Neural-network predictions for real and hypothetical materials (not calculations):

At the ML-r²SCAN level, Sn3(BO3)2 (space group P-1) shows an ε_inf of 4.43.